Rough figures, taken from calculations and perturbed at random

approximate DFT-HSE06 predicts that N on O's site next to N on O's site in HfO2 (Pca21) has an association energy (energy cost of separating the pair) for N_O• + N_O•• -> (N_O–N_O)••• of 2.71 eV.